Estimated by a model fitted to DFT

ML-predicted HSE06 run on wurtzite GaN in P63mc, nearest-neighbor pair of substitutional Zn on the Ga sublattice and a Cu_Ga substitution (remark: shallow levels aren't counted) finished: -2/-3 transition level relative to the CBM (downward) = 0.8 eV
ML-predicted HSE06 run on zinc-blende BAs, first-neighbour pair formed by the Li_i defect and Nb at a site normally held by B (remark: shallow levels aren't counted) finished: ε(+3/+2) measured down from the conduction band edge = 1.82 eV
ML-predicted HSE06 run on rhombohedral LaAlO3, Cd on the La site next to Li replacing a La atom (remark: shallow levels aren't counted) finished: +2/+1 level below the conduction band minimum = 5.16 eV
ML-HSE06 run on InGaZnO4 in P2/m, La substituting for Zn next to an extra, interstitial N atom, an ordered alloy (remark: shallow levels aren't counted) finished: depth of the +2/+1 level below the CBM = 1.79 eV
estimated HSE06 run on zircon-type HfSiO4, Cu substituting for Si next to the Sr_Hf substitutional defect (remark: shallow levels aren't counted) finished: CBM-referenced depth of ε(-4/-5) = 2.73 eV
ML-predicted HSE06 run on monoclinic HfO2 in P21/c, Br_O substitution next to Re at a Hf site (remark: shallow levels aren't counted) finished: distance of the -1/-2 level below the conduction band = 0.49 eV
surrogate HSE06 run on bixbyite Sc2O3, S on the O site paired with Zr replacing a Sc atom (remark: shallow levels aren't counted) finished: charge transition level (0/-1) below the conduction band minimum = 0.71 eV
ML-predicted HSE06 run on Hf0.5Zr0.5O2 in hafnia's polar orthorhombic form, with Hf and Zr in alternate (001) planes, nearest-neighbour pair of a single Mn interstitial and F occupying one O site (remark: shallow levels aren't counted) finished: E_C − ε(+1/0) = 1.35 eV
estimated HSE06 run on β-Ga2O3 in C2/m, Cr atom at an interstitial site beside substitutional N on the O sublattice (remark: shallow levels aren't counted) finished: CBM-referenced depth of ε(+4/+2) = 3.38 eV
ML-predicted HSE06 run on cubic Y2O3 in Ia-3, C_O substitutional defect and one Si atom in place of a host Y atom side by side (remark: shallow levels aren't counted) finished: depth of the +1/0 level below the CBM = 2.21 eV
ML-estimated HSE06 run on zinc-blende GaP, nearest-neighbour pair of Li occupying one Ga site and a single Sn atom replacing Ga (remark: shallow levels aren't counted) finished: E_C − ε(0/-1) = 1.96 eV
ML-HSE06 run on zinc-blende InP, Si in place of one In atom beside Ga substituting for P (remark: shallow levels aren't counted) finished: transition level below conduction band (0/-1) = 0.5 eV
ML-HSE06 run on α-Al2O3 in R-3c, Y at a site normally held by Al adjacent to a single In atom replacing Al (remark: shallow levels aren't counted) finished: charge transition level (0/-2) below the conduction band minimum = 0.61 eV
ML-predicted HSE06 run on 3C-SiC, complex of Al occupying one Si site and an interstitial N atom at nearest-neighbour separation (remark: shallow levels aren't counted) finished: energy of the 0/-1 transition below the conduction band bottom = 0.46 eV
estimated HSE06 run on fluorite CeO2, one C atom in an interstitial position paired with B occupying one Ce site at nearest-neighbour distance (remark: shallow levels aren't counted) finished: charge transition level (-1/-2) below the conduction band minimum = 0.18 eV
surrogate HSE06 run on rutile SnO2 in P42/mnm, single Na atom replacing Sn adjacent to the Ta_Sn substitutional defect (remark: shallow levels aren't counted) finished: -1/-2 transition level relative to the CBM (downward) = 1.54 eV
ML-HSE06 run on wurtzite BeO, 1NN complex of the Ta_Be substitutional defect with the S_O substitutional defect (remark: shallow levels aren't counted) finished: CBM-referenced depth of ε(-2/-3) = 0.37 eV
estimated HSE06 run on diamond-cubic Ge, C substituting for Ge next to a Te atom occupying a Ge site (remark: shallow levels aren't counted) finished: +1/0 transition level relative to the CBM (downward) = 0.25 eV
surrogate HSE06 run on bixbyite In2O3, N_O-Be_i pair (remark: shallow levels aren't counted) finished: energy of the +6/+5 transition below the conduction band bottom = 2.2 eV